Estimates from a network trained on simulations

Within ML-r2SCAN+rVV10, a SrF2(110) [Fm-3m]/BaSnO3(100) [Pm-3m] stack is found to have an interface dipole Δ of -1.11 eV.
the V-Ru-Rh-Pt compound VRuRhPt (I-4m2) was studied in ML-r²SCAN, where its worst-axis ρ_0λ equals 10.1 ×10⁻¹⁶ Ω m².
Ca2Pd6CuAl (R-3m) was studied in ML-r²SCAN, where its intensity reflection coefficient at 550 nm equals 56.5 %.
Cs5NaBr6 (cesium sodium bromide) (C2/m) was studied in ML-r2SCAN + spin-orbit coupling, where its valence-band spin-splitting constant equals 0.0000 eV Å.